Calculated results with some random noise added

Calculations on a nearest-neighbor pair of a Ta_Hf substitution and N in place of one O atom in o-HfO2 [Pca21] with approximate HSE06 (remark: some electrons of N_O–Ta_Hf(-6) may be the host's own; N_O–Ta_Hf(-6) may not be converged; some electrons of N_O–Ta_Hf(-8) may be the host's own; N_O–Ta_Hf(-8) may not be converged) yield a thermodynamic -6/-8 level above the valence band of 6.13 eV.